Approximate values from a learned model for known or invented materials (not calculations)

Calculations on an AlAs₀.₀₆₂₅P₀.₆₈₇₅Sb₀.₂₅/Si heterostructure on GaAs(001) with ML-HSE06 with spin–orbit coupling (remark: this method failed a lab check) yield a valence-band offset (AlAs₀.₀₆₂₅P₀.₆₈₇₅Sb₀.₂₅ minus Si) of -0.20 eV.

Calculations on the TaIr/CdTe(001) metal-semiconductor junction with ML-r2SCAN yield an interface energy of 1.28 J m-2.